B2C2Ca (I4/mcm), vacant Ca site (Va_{Ca}), in the growth regime where the defect forms most readily / ML-r2SCAN with HSE06 band edges (remark: further charges may be stable) / formation energy for EF in the middle of the band gap 3.98 eV
melt-quenched amorphous TeAlYOxNy (Te:Al:Y = 73:18:9, O:N = 83:17) / an ML model of a learned potential / density 4.57 g/cm^3
Hg2ReO5(OH) (Cm) / ML-r2SCAN+rVV10 / electron effective mass 0.92 m0
CuKNpS3 (Cmcm) / ML-hybrid DFT (HSE06) / predicted energy gap 2.03 eV